Estimated by a model fitted to DFT

film of TaN(100) [Fm-3m] on Ca4Sb2O(001) [I4/mmm]
functional: estimated r2SCAN+rVV10
remark: this method failed a lab check: work of separation
W_sep: 1 J m-2

film of HfSiS(001) [P4/nmm] on Zn(0001) [P63/mmc]
functional: estimated r2SCAN+rVV10
W_sep: 0.5 J m-2

film of InAs(110) [F-43m] on YAlO3(100) [Pnma]
functional: estimated r2SCAN+rVV10
W_sep: 0.6 J m-2

film of Pt(100) [Fm-3m] on IrSi(101) [Pnma]
functional: estimated r2SCAN+rVV10
W_sep: 4.4 J m-2

film of InSb(100) [F-43m] on BaSnO3(100) [Pm-3m]
functional: estimated r2SCAN+rVV10
W_sep: 1.1 J m-2

film of LaPt2(110) [Fd-3m] on La2Zr2O7(110) [Fd-3m]
functional: estimated r2SCAN+rVV10
remark: this method failed a lab check: work of separation
W_sep: 1.2 J m-2

film of Zr(10-10) [P63/mmc] on RbAlF4(001) [P4/mbm]
functional: estimated r2SCAN+rVV10
remark: this method failed a lab check: work of separation
W_sep: 0.2 J m-2

Im-3m Cs(100) on Pmc21 AlGaN2(010) [wurtzite (10-10)]
functional: estimated r2SCAN+rVV10
remark: this method failed a lab check: work of separation
W_sep: 0.8 J m-2